| formula | symmetry | case | method | remark | result |
|---|---|---|---|---|---|
| Rb3Au3Sb2 | R-3m | - | ML-r2SCAN and r2SCAN+rVV10 | - | high-frequency relative permittivity 8.2 |
| amorphous Ag60Zr23B17 oxide | - | - | ML-r2SCAN+rVV10 | a learned potential made the glass | formation energy -1.89 eV atom⁻¹ |
| amorphous Sb84Zn16 oxide | - | - | ML-DFT (r2SCAN) | a learned potential made the glass | low-frequency dielectric constant 14.8 |
| KTa3O8 | C2/c | K migration by the vacancy mechanism, charge: 1, path: the easiest | ML-r2SCAN on a learned potential's paths | - | migration energy 1.49 eV |
| Fm-3m LiCl(100) covered by R-3m Pt3Te4(0001), lattice match 2 | - | - | ML-r2SCAN+rVV10 with HSE06 band edges | this method failed a lab check | barrier height ΦBn 4.48 eV |
| Hf2Zr4ScInO2 | P4/mmm | - | ML-DFT (r2SCAN) | - | estimated band-gap energy 0.00 eV |
| film of Ta(110) on LiCl(110) | - | - | ML-r2SCAN+rVV10 | this method failed a lab check | interfacial cleavage energy 0.73 J m⁻² |
| Ga0.1875Al0.8125Sb/In0.0625Al0.4375Ga0.5As0.5Sb0.5 interface, (001) orientation, at the in-plane lattice constant of GaSb | - | - | ML-HSE06 + spin-orbit coupling | this method failed a lab check | CBM of In0.0625Al0.4375Ga0.5As0.5Sb0.5 relative to Al0.8125Ga0.1875Sb -0.50 eV |